Predictions of a model fitted to DFT for known or invented materials (not calculations):

ML-r²SCAN shifted to the HSE06 gap with spin–orbit coupling predicts that RbBiCl4 in #15 has an estimated blueshift of the absorption onset from the bandgap of 0.026 eV. ML-r²SCAN shifted to the HSE06 gap gives NaKTiF6 in #149 an estimated blueshift of the absorption onset from the bandgap of 0.009 eV. ML-r²SCAN shifted to the HSE06 gap gives Ra3SnO6 in #12 an estimated blueshift of the absorption onset from the bandgap of 0.466 eV. ML-r²SCAN+rVV10 shifted to the HSE06 gap gives OsOBrCl in #44 an estimated blueshift of the absorption onset from the bandgap of 0.064 eV.